Read every value below as a machine-learned estimate of what the stated method would give, not as a calculation or measurement. Some random noise has been added.

Estimated r2SCAN meta-GGA interfacial segregation energy (energy at the preferred interface site, taking the semiconductor interior as zero) for the vanadium interstitial placed at the Er5Si3 (Mn5Si3 type)-on-Si(001) interface (remark: an idealized interface): -1.9 eV.
Estimated r2SCAN meta-GGA segregation energy (minimum dopant energy over interface sites minus its energy within the semiconductor) for an interstitial Co atom at the Cr (bcc)/SiGe(110) interface (remark: an idealized interface): about -2.4 eV.
According to estimated r2SCAN meta-GGA, the segregation energy (energy change on moving the dopant from inside the semiconductor to its most stable interface site) for B on a host lattice site where NbGe2 meets Ge(110) (remark: an idealized interface) equals -0.1 eV.
Applied to vanadium at an interstitial site at the junction of AuAl2 and Si(001) (remark: an idealized interface), estimated r2SCAN meta-GGA gives the best-site segregation energy as -2.5 eV.
For reference, the estimated r2SCAN meta-GGA dopant segregation energy for the vanadium interstitial at the boundary between SiGe(110) and a film of Gd3Si5 (remark: an idealized interface) is -2.9 eV.
Q: What is the estimated r2SCAN meta-GGA segregation energy (dopant energy at the best interface site minus that inside the semiconductor) for the Sb/Ge(110) heterointerface hosting the Nb_i defect (remark: an idealized interface)? A: -2.1 eV.
The value we adopt for the estimated r2SCAN meta-GGA best-site segregation energy of Be on Ge(110) with the Be_Ge substitutional defect at the interface (remark: an idealized interface) is about -1.3 eV.
The value we adopt for the estimated r2SCAN meta-GGA dopant segregation energy (best interface site relative to the semiconductor interior, negative if the interface is preferred) of the Zr5Te4/Si(001) interface with Al on the Si sublattice (remark: an idealized interface) is -1.51 eV.
For a system consisting of the Na interstitial at the Ge(001) face beneath a layer of Li (remark: an idealized interface), the estimated r2SCAN meta-GGA energy of segregation (dopant at the optimal interface site minus dopant in the semiconductor) is -0.3 eV.
